Surrogate-model predictions

surrogate HSE06 gives a nearest-neighbor pair of Te in place of one O atom and Ba substituting for Hf in polar orthorhombic HfO2 (remark: shallow levels aren't counted) a ε(0/-2) − E_V of 2.53 eV.